Calculated results with some random noise added

ferroelectric orthorhombic HfO2, silicon–carbon complex (SiHf–CO) by approximate DFT-HSE06 => transition level above valence band (+2/+1) 3.54 eV